Estimated by a model fitted to DFT

ML-r2SCAN+rVV10 gives bismuth (0001) on top of Zr-terminated zirconium diboride (0001) (remark: this method has passed no lab check, and failed one on pairs that react) an interfacial work of separation of 1.74 J m⁻².